Estimated by a model fitted to DFT

When Sc on the Al site paired with a missing Al atom in zinc-blende AlAs is calculated with ML-predicted HSE06, the binding energy (positive if they attract) (Sc_Al(0) + v_Al(-1) → Sc_Al–v_Al(-1)) is 0.24 eV. We ran estimated HSE06 on a Zn atom occupying a C site beside Ge replacing a C atom in C (Fd-3m) and found that its binding energy (positive if they attract) (Ge_C(0) + Zn_C(-2) → Ge_C–Zn_C(-2)) is -1.93 eV. We ran estimated HSE06 on the 1NN complex of Ta at a site normally held by La with one Si atom in place of a host La atom in hexagonal La2O3 (P-3m1) and found that its binding energy associated with Si_La(-1) + Ta_La(0) → Si_La–Ta_La(-1) is 0.58 eV. We ran estimated HSE06 on a complex of the Al vacancy and a Cu atom at an interstitial site in θ-Al2O3 (C2/m) and found that its equilibrium binding energy at the conduction band's bottom is 2.07 eV. When a Cu_i interstitial beside a vacant Si site in α-quartz SiO2 (P3221) is calculated with ML-estimated HSE06, the binding energy evaluated at the valence band's top is 1.34 eV. We ran ML-predicted HSE06 on the first-neighbour pair formed by a single Cd atom replacing In and La occupying one Ga site in crystalline InGaZnO4, with Ga and Zn ordered in rows and found that its binding energy (positive if they attract) (Fermi level at the valence band's top) is 0.17 eV. When the 1NN complex of substitutional Zn on the Ga site with the Cl interstitial in wurtzite GaN is calculated with ML-estimated HSE06, the stabilization energy of the pair in Zn_Ga(-1) + Cl_i(-1) → Zn_Ga–Cl_i(-2) is -0.05 eV. We ran ML-predicted HSE06 on Hf occupying one O site paired with the N_i defect at nearest-neighbour distance in monoclinic HfO2 and found that its binding energy of the complex formed via Hf_O(+6) + N_i(+2) → Hf_O–N_i(+8) is -1.54 eV. We ran ML-estimated HSE06 on N occupying one Se site directly beside one La atom in place of a host W atom in 2H-WSe2 (P63/mmc) and found that its pair binding energy at total charge 0 is 0.96 eV. When the Fe_i defect as a nearest neighbour of a single Lu atom replacing Ge in SiGe, ordered as zinc blende (the real alloy is random) is calculated with surrogate HSE06, the stabilization energy of the pair in Lu_Ge(-1) + Fe_i(0) → Lu_Ge–Fe_i(-1) is 0.34 eV. When the Cd_Ga-Ti_Ga complex in beta-Ga2O3 is calculated with ML-predicted HSE06, the binding energy of the complex formed via Cd_Ga(-1) + Ti_Ga(+1) → Cd_Ga–Ti_Ga(0) is 0.62 eV. We ran ML-HSE06 on the Cl_As-H_i pair in zinc-blende GaAs and found that its charge-conserving binding energy for Cl_As(+2) + H_i(-1) → Cl_As–H_i(+1) is 1.6 eV. When P on N's site next to Sc on Si's site in beta-Si3N4 is calculated with ML-predicted HSE06, the neutral complex dissociation energy is 1.3 eV. When the Na_i-Ni_i pair in c-Si is calculated with ML-estimated HSE06, the binding energy (positive if they attract) (Na_i(+1) + Ni_i(0) → Na_i–Ni_i(+1)) is 0.06 eV. We ran ML-estimated DFT-HSE06 on substitutional aluminum on the carbon site neighboring substitutional vanadium on the silicon site in 3C-SiC (No. 216) and found that its complex binding energy (> 0 is attractive) for (Al_C-vanadium_Si) (q = +1) from Al_C (q = 0) + vanadium_Si (q = +1) is 1.19 eV. When one H atom in an interstitial position directly beside interstitial Li in rhombohedral perovskite LaAlO3 is calculated with ML-HSE06, the pair binding energy at total charge +2 is 0.04 eV. When a Mn interstitial beside Re at an Al site in wurtzite AlN (P63mc) is calculated with surrogate HSE06, the binding energy in the neutral charge state is 1.21 eV. We ran ML-predicted HSE06 on Ag at a site normally held by Mo and Sn substituting for Mo on neighbouring sites in bulk 2H-MoS2 and found that its energy gain upon Ag_Mo(0) + Sn_Mo(0) → Ag_Mo–Sn_Mo(0) is 0.35 eV. We ran ML-HSE06 on a nearest-neighbor pair of an extra, interstitial carbon atom and nitrogen at an oxygen site in HfZrO4 (Pc) (an ordered alloy) and found that its association energy for N_O(-1) + C_i(+4) → N_O–C_i(+3) is 2.32 eV. We ran ML-predicted HSE06 on a vacancy of Zr next to interstitial Cu in monoclinic ZrO2 (P21/c) and found that its complex binding energy, v_Zr(-4) + Cu_i(+1) → v_Zr–Cu_i(-3) is 2.79 eV. We ran estimated HSE06 on a C atom at an interstitial site beside Cu in place of one Ge atom in germanium and found that its binding energy (attraction positive) for Cu_Ge(-1) + C_i(+1) → Cu_Ge–C_i(0) is 1.42 eV. We ran estimated HSE06 on Hf substituting for Ge in the first coordination shell of the Ti-on-Ge substitution in alpha-quartz GeO2 (P3121) and found that its association energy for Hf_Ge(0) + Ti_Ge(0) → Hf_Ge–Ti_Ge(0) is 0.05 eV. We ran ML-HSE06 on a C_Cu substitution paired with nitrogen replacing an oxygen atom in Cu2O (Pn-3m) and found that its energy gain upon C_Cu(+1) + N_O(0) → C_Cu–N_O(+1) is 1.27 eV. When the F_N-Na_i pair in cubic BN is calculated with surrogate HSE06, the neutral binding energy is 2.23 eV.